Estimated by a model fitted to DFT

surrogate HSE06 predicts that a nearest-neighbor F_O–Cr_i pair in low quartz (silica) (remark: shallow levels aren't counted) has a transition level above valence band (+3/+2) of 1.47 eV.

ML-estimated HSE06 predicts that Ta on Al's site next to W on Al's site in wurtzite AlN (space group P63mc) (remark: shallow levels aren't counted) has a transition level above valence band (+2/+1) of 3.19 eV.

ML-predicted HSE06 gives a nearest-neighbor Cu_i–Fe_i pair in o-hafnium oxide (space group Pca2_1) (remark: shallow levels aren't counted) a transition level above valence band (+4/+3) of 1.82 eV.

estimated HSE06 predicts that a nearest-neighbor La_Si–Mg_Si pair in 4H-silicon carbide (remark: shallow levels aren't counted) has a transition level above valence band (-1/-2) of 1.41 eV.

ML-HSE06 gives interstitial Cl next to interstitial vanadium (V, which isn't a vacancy) in diamond cubic Si (space group Fd-3m) (remark: shallow levels aren't counted) a transition level above valence band (+2/+1) of 0.43 eV.

ML-HSE06 gives a nearest-neighbor Fe_Ge–C_i pair in tetragonal germanium dioxide (remark: shallow levels aren't counted) a transition level above valence band (+1/0) of 2.34 eV.

surrogate HSE06 gives P on N's site next to W on Ga's site in wurtzite GaN (space group P63mc) (remark: shallow levels aren't counted) a transition level above valence band (+1/0) of 2.81 eV.

ML-estimated HSE06 predicts that B on Ga's site next to Zn on Ga's site in β-Ga2O3 (space group C2/m) (remark: shallow levels aren't counted) has a transition level above valence band (+1/0) of 0.77 eV.

estimated HSE06 predicts that a nearest-neighbor F_O–N_i pair in θ-alumina (space group C2/m) (remark: shallow levels aren't counted) has a transition level above valence band (+3/+2) of 0.19 eV.

ML-estimated HSE06 predicts that a nearest-neighbor C_Ti–C_i pair in anatase titanium dioxide (remark: shallow levels aren't counted) has a transition level above valence band (+2/0) of 3.52 eV.

ML-estimated HSE06 gives K on C's site next to interstitial Cl in C (space group Fd-3m) (remark: shallow levels aren't counted) a transition level above valence band (0/-1) of 2.45 eV.